Surrogate-model predictions for materials that may not exist (not first-principles results).

Compound & Symmetry & Theory & Heat of formation [eV/atom] \\
\hline
Li6Te2O7 & P-421m, No. 113 & ML-r2SCAN & -1.81 \\
intermetallic CuAl3Sn & P4/mmm, No. 123 & ML-r2SCAN & 0.06 \\
intermetallic CuAu5 & P4/mmm, No. 123 & ML-r2SCAN & 0.00 \\
intermetallic PtCaNiGa & R3m, No. 160 & ML-r2SCAN+rVV10 & -0.66 \\